ML-r2SCAN gives a (010)-oriented surface of N1 Na1 O1 Si1 in Pca21, No. 29 an ionization energy of 3.5 eV.
ML-r2SCAN predicts that ordered Ba0.5Sr0.5F in R-3m, No. 166 (remark: without LO-TO splitting) has a highest zone-center phonon of 261 cm⁻¹.
ML-r2SCAN+rVV10 predicts that Cr1 Ge1 Na1 S3 in P21/m, No. 11 has an electron effective mass of 1.8 electron masses.
ML-r2SCAN+rVV10 predicts that amorphous Si60N35O5 at 2.577 g/cm³ (remark: a learned potential made the glass) has a Young's modulus of 163 GPa.
an ML model of a dielectric-dependent hybrid + spin-orbit coupling gives the interface of SrSnO3 with Ba0.5Sr0.5TiO3, (001) orientation, at the in-plane lattice constant of AgNbO3 (remark: this method failed a lab check) an electron barrier from the first layer into the second of -0.3 eV.
ML-r2SCAN with HSE06 band edges predicts that H at an interstitial site (H_i) in Ge1 O3 Zn1 in R3c, No. 161 (defect formation energy minimized over growth conditions) (remark: further charges may be stable) has a formation energy with Fermi level in mid gap of 0.3 eV.
ML-r2SCAN gives a (100)-oriented surface of P1 Te1 in Fm-3m, No. 225 a work function of 4.4 eV.
ML-HSE06 predicts that Zn on Cd's site in Cd2SeS in P3m1 (remark: further charges may be stable) has a transition level above valence band (0/-1) of 2.4 eV.
ML-HSE06 gives H16 O1 Pb21 in P-1, No. 2 a predicted band gap of 0.0 eV.
ML-r2SCAN+rVV10 gives a (101)-oriented surface of Cd1 F23 Mg8 Na7 O1 in P1, No. 1 a surface energy of 0.8 J/m².
ML-r2SCAN+rVV10 predicts that orthorhombic Zn2SnO4 (100) [spinel (110)] with a cubic LaMg (110) overlayer (remark: this method failed a lab check) has a work of separation of 3.5 J/m².
ML-r2SCAN with hybrid band edges predicts that La0.9Zn0.1O1.45/GaN (remark: a learned potential made the glass; this method failed a lab check) has an electron barrier of 1.6 eV.
ML-r2SCAN+rVV10 predicts that the CdPb2O2Cl2 bilayer (remark: this method failed a lab check) has a work of separation of 0.36 J/m².
ML-r2SCAN+rVV10 gives TiN(001) on MoB2(10−14) (rhombohedral MoB2 structure) (remark: this method failed a lab check) a work of separation of 2.1 J/m².
ML-r2SCAN gives Ac4 Ba2 Co3 S11 Sb1 in P1, No. 1 a formation energy of -1.8 eV per atom.
ML-r2SCAN+rVV10 gives the (100) surface of LiZn4Ga in P21/m a surface energy of 0.8 J/m².
ML-r2SCAN+rVV10 gives cubic BP (111)A with an orthorhombic Cu3Sn (100) overlayer, fit 2 (remark: this method failed a lab check) a work of separation of 2.2 J/m².
ML-r2SCAN+rVV10 with HSE06 band edges gives Gd replacing Bi (Gd_Bi) in Bi2 O5 Se1 in Aem2, No. 39 (defect formation energy minimized over growth conditions) (remark: further charges may be stable) a formation energy with Fermi level in mid gap of 0.0 eV.
ML-HSE06 predicts that Ba1 Nd2 Ni1 O5 in Cmce, No. 64 has an electronic permittivity of 4.3.
ML-r2SCAN+rVV10 predicts that amorphous Ge10P15Te69In6 (remark: a learned potential made the glass) has a Young's modulus of 22 GPa.
ML-r2SCAN gives largely disordered GaY deposited on ZrO2 (remark: a learned potential made the glass) a unrelaxed work of separation of 4.0 J/m².
ML-r2SCAN+rVV10 predicts that As1 Br9 Cd2 K2 in I4mm, No. 107 has an electron effective mass of 0.7 electron masses.
an ML model of a dielectric-dependent hybrid + spin-orbit coupling gives the interface of Sr0.5Ca0.5SnO3 with SrSnO3, (001) orientation, at the in-plane lattice constant of SrTiO3 (remark: this method failed a lab check) an electron barrier from the first layer into the second of -0.3 eV.
ML-r2SCAN+rVV10 predicts that monolayer MoTe2 on HfN(100) has a unrelaxed work of separation of 1.4 J/m².
ML-r2SCAN on a learned potential's paths predicts that O migration by the vacancy mechanism in Ba2InGaO5 in P63/mmc (charge: -2, path: the easiest) has a migration barrier of 0.6 eV.
ML-r2SCAN predicts that Ag1 Mo1 O6 P1 in P21/c, No. 14 has a mean lattice thermal conductivity with one isotope of each element at 300 K by the Boltzmann equation in r2SCAN of 1.1 W/(m K).
ML-r2SCAN+rVV10 with HSE06 band edges gives fcc Ni (111)/cubic MgAl2O4 (110) (remark: this method failed a lab check) an electron barrier of 3.4 eV.
ML-r2SCAN with HSE06 band edges gives a native Al interstitial (Al_i) in Al1 O3 Sc1 in R-3c, No. 167 (defect formation energy minimized over growth conditions) (remark: further charges may be stable) a formation energy with Fermi level in mid gap of 1.4 eV.
ML-r2SCAN+rVV10 with HSE06 band edges predicts that Cr replacing Sb (Cr_Sb) in Sb2 Te3 in P1, No. 1 (defect formation energy minimized over growth conditions) (remark: further charges may be stable) has a formation energy with Fermi level in mid gap of 0.6 eV.
ML-r2SCAN+rVV10 with HSE06 band edges gives trigonal BaMg2Bi2 (0001) deposited on cubic RuSi (110) a valence offset (film less substrate) of 0.0 eV.
ML-r2SCAN predicts that Ba1 Ga2 Ni2 in C2/m, No. 12 has a formation energy of -0.4 eV per atom.
ML-r2SCAN predicts that amorphous SiO2/HfO2 with a mixed-oxide dipole layer (50% Ga, 50% Ti, 10.9×10¹⁴ cations/cm²) (remark: a learned potential made the glass; this method failed a lab check; the HfO2 is largely crystalline) has a threshold shift of 0.05 V.